Estimates for ideal, clean interfaces

When the Ti2GaC(0001) [P63/mmc]/NdMg2(100) [Fd-3m] interface is calculated with estimated r2SCAN+rVV10, the W_sep is 2.8 J m⁻².
We ran estimated r2SCAN+rVV10 on Al3Sc(111) on top of ZrSi2(001) (remark: this method has passed no lab check, and failed one on pairs that react) and found that its W_sep is 2.3 J m⁻².
We ran estimated r2SCAN+rVV10 on the ScGe(010) [Cmcm]/LaRh2(111) [Fd-3m] interface and found that its W_sep is 2.2 J m⁻².
When the AuSn(0001) [P63/mmc]/CaF2(110) [Fm-3m] interface is calculated with estimated r2SCAN+rVV10 (remark: this method failed a lab check: work of separation), the W_sep is 0.3 J m⁻².
When P4/mmm FePd(001) on P-3m1 La2O2S(0001) is calculated with estimated r2SCAN+rVV10 (remark: this method failed a lab check: work of separation), the W_sep is 1.4 J m⁻².
We ran estimated r2SCAN+rVV10 on the LaScO3(100) [Pnma]/MoSe2(0001) [P63/mmc] interface and found that its W_sep is 0.4 J m⁻².
When the MoP(10-11) [P-6m2]/In(110) [I4/mmm] interface is calculated with estimated r2SCAN+rVV10, the W_sep is 2.4 J m⁻².
We ran estimated r2SCAN+rVV10 on the Cu3Au(111) [Pm-3m]/TiN(100) [Fm-3m] interface and found that its W_sep is 1.7 J m⁻².
We ran estimated r2SCAN+rVV10 on the ScAl3(110) [Pm-3m]/ThRh3(110) [Pm-3m] interface and found that its W_sep is 5.3 J m⁻².
When the CsHgF3(110) [Pm-3m]/Li3Sb(100) [Fm-3m] interface is calculated with estimated r2SCAN+rVV10, the W_sep is 2 J m⁻².
We ran estimated r2SCAN+rVV10 on Pm-3m Ti3AlC(100) on Fm-3m GeTe(100) (remark: this method failed a lab check: work of separation) and found that its W_sep is 2.5 J m⁻².
We ran estimated r2SCAN+rVV10 on Pca21 PtGeSe(010) on Ia-3 Mg3P2(100) and found that its W_sep is 0.9 J m⁻².